ZnO(10−10)/Re(0001) interface
functional: ML-r²SCAN+rVV10 with HSE06 band edges
n-type Schottky barrier: 0.03 eV

Sc7Co2Te2 in Imm2
functional: ML-r²SCAN
Drude plasma energy ħΩ_p: 1.35 eV

thortveitite-type Lu$_{2}$Si$_{2}$O$_{7}$, N incorporated on the O sublattice (N$_{O}$)
functional: ML-r²SCAN with HSE06 band edges
remark: further charges may be stable
(0/-1) acceptor level above the valence band: 2.87 eV

Sc$_{5}$Zn$_{4}$Pd$_{8}$Au$_{3}$ in #5
functional: ML-r²SCAN
formation enthalpy: -0.76 eV/atom

YPdNi$_{8}$B$_{2}$ in #216
functional: ML-r²SCAN
bulk modulus B$_{0}$: 201 GPa

LaZr$_{3}$Cu$_{10}$Pt$_{10}$ in #39
functional: ML-r²SCAN
estimated bandgap: 0.00 eV

Ba$_{8}$Mg$_{7}$TaBi$_{8}$ in #148
functional: ML-r²SCAN+rVV10
shear modulus: 17.8 GPa

Nb$_{3}$GeC$_{2}$(21-30) surface in #194
functional: ML-r²SCAN
surface energy: 2.01 J/m2

junction between In$_{0.0625}$Al$_{0.75}$Ga$_{0.1875}$N and In$_{0.3125}$Al$_{0.5}$Ga$_{0.1875}$N grown on AlN(0001)
functional: ML-HSE06 + SOC
remark: this method failed a lab check
valence band offset of the first layer with respect to the second layer: -0.66 eV

WSi$_{2}$(110)/ML TiS$_{3}$ contact
functional: ML-r²SCAN+rVV10
W$_{ad}$ (unrelaxed): 1.90 J/m2

cubic LuRh$_{2}$(100) on trigonal Ge$_{2}$As$_{2}$Te$_{5}$(0001)
functional: ML-r²SCAN+rVV10
remark: this method failed a lab check
work of separation: 2.32 J/m2

amorphous Hf42Zr36Y22 oxide
functional: ML-r²SCAN with HSE06's shift
remark: a learned potential made the glass; this method failed a lab check
estimated optical band gap E$_{g}$ from the Tauc plot: 5.27 eV